ML estimates for materials that may not exist (not first-principles results):

ML-r2SCAN gives Ni9Ge4Bi2Pd9 (P-1) a colour CIELAB (L*) of 79.6. ML-r2SCAN gives Ni₃Ga₂S₂ (R3̄m) a colour CIELAB (L*) of 71.1. ML-r2SCAN predicts that Ta₆NbW₅ (Immm) has a colour CIELAB (L*) of 75.1. ML-r2SCAN gives VMn2As (Fm-3m) a colour CIELAB (L*) of 79.4. ML-r2SCAN predicts that Sb₄Te₅Pt₃Pb (P3̄m1) has a colour CIELAB (L*) of 82.9. ML-r2SCAN gives HfMnReAu₃ (P4̄m2) a colour CIELAB (L*) of 77.7. ML-r2SCAN predicts that MgAg₆Ga (P4/mmm) has a colour CIELAB (L*) of 90.6. ML-r2SCAN gives Al₅Pd₆Zn (I4/mmm) a colour CIELAB (L*) of 78.1. ML-r2SCAN gives Ca₆MgZn₂ (Immm) a colour CIELAB (L*) of 88.4. ML-r2SCAN gives LaNd3LuPt (Immm) a colour CIELAB (L*) of 81.8. ML-r2SCAN gives Sc₃MgPtAu₃ (P6̄) a colour CIELAB (L*) of 77.8. ML-r2SCAN gives ordered CaZn₂Sn₁.₅Ge₀.₅ (P4̄m2) a colour CIELAB (L*) of 79.2. ML-r2SCAN gives Ba₂Pt₃Ga (Fmmm) a colour CIELAB (L*) of 72.2. ML-r2SCAN predicts that V4GeC2S (P-6m2) has a colour CIELAB (L*) of 77.1. ML-r2SCAN predicts that PdGaMg₂ (P3̄m1) has a colour CIELAB (L*) of 83.1. ML-r2SCAN predicts that Ir₉PtMg₂ (P4/mmm) has a colour CIELAB (L*) of 88.4. ML-r2SCAN gives LaMg11Rh (C2/m) a colour CIELAB (L*) of 86.1. ML-r2SCAN predicts that U3Si2N2 (I4/mmm) has a colour CIELAB (L*) of 74.6. ML-r2SCAN+rVV10 gives Y₄AsCo₃ (Cmmm) a colour CIELAB (L*) of 75.0. ML-r2SCAN gives ScMgRh (P6̄2m) a colour CIELAB (L*) of 78.4. ML-r2SCAN gives CaPd₄Ge₂ (P4₂/mnm) a colour CIELAB (L*) of 81.9. ML-r2SCAN gives Be₁₆Fe₄Co₉Si₃ (Im3̄m) a colour CIELAB (L*) of 77.7. ML-r2SCAN predicts that Zn4IrPd3 (P4/mmm) has a colour CIELAB (L*) of 79.4. ML-r2SCAN gives Fe₄PtF (Cmcm) a colour CIELAB (L*) of 77.9.